Task: estimate the ML-r²SCAN+rVV10 result for Sn$_3$TeO$_6$ (C2/c, no. 15).
Answer: width of the largest phonon bandgap 25 cm⁻¹

Q: What does ML-r²SCAN + SOC give for C2H5K2NO5Se2 (P21/c)?
A: The k-linear spin-splitting coefficient of the valence band is 0.000 eV Å.

Q: What does ML-r²SCAN+U give for Gd7Cu16TiO32 (P1)?
A: The ferromagnetic stabilization energy relative to the lowest competing magnetic order is -2 meV per magnetic atom.

Q: What does ML-r²SCAN+rVV10 give for Ba4Ag6PdAu (Pmm2)?
A: The B is 38 GPa.